Approximate values from a learned model for known or invented materials

Compound	Symmetry	Method	Result
monoclinic F$_{8}$HfMo	P2, no. 3	ML-r2SCAN+U+rVV10	energy change from FM to the most stable non-FM ordering -2 meV per magnetic atom
rhombohedral F$_{6}$FeGe$_{2}$	R$\bar{3}$, no. 148	ML-r2SCAN+U	vibrational contribution to the free energy at 1000 K -343 meV/atom
tetragonal Ag$_{2}$AlMnO$_{6}$Rh	I4$_{1}$22, no. 98	ML-r2SCAN+U	splitting between the lowest CB and the next like-spin CB 0.1 eV
monoclinic BaCuMgSn$_{2}$	C2/c, no. 15	ML-r²SCAN	second-order elastic constant C$_{11}$ 88 GPa
rhombohedral CrO$_{12}$Sc$_{6}$	R$\bar{3}$, no. 148	ML-r²SCAN	energy offset between the first and second valence bands 0.01 eV
orthorhombic Cr$_{5}$Os	Cmmm, no. 65	ML-r²SCAN	second-order elastic constant C$_{13}$ 63 GPa
cubic Mn$_{2}$RhSi	F$\bar{4}$3m, no. 216	ML-r²SCAN	ε$_{2}$^inter(1.5 eV) 19
monoclinic Ba$_{12}$GeIn$_{2}$PtZn$_{3}$	Cm, no. 8	ML-r²SCAN	ε$_{2}$^inter(1 eV) 26
Ca2TiPd4Ge3	P-4m2	ML-r²SCAN	smallest intraband plasma frequency 1.8 eV
orthorhombic CuRu$_{5}$Y$_{6}$	Cmmm, no. 65	ML-r²SCAN	R(550 nm) 47 %
monoclinic Nb$_{4}$V$_{4}$W$_{5}$	C2/m, no. 12	ML-r²SCAN	D(E$_{F}$) 0.9 per eV per atom
triclinic Br$_{8}$CsH$_{2}$Ru	P$\bar{1}$, no. 2	ML-r2SCAN+rVV10 shifted to the HSE06 gap	linear absorption coefficient (direct transitions, 589 nm) 25 per μm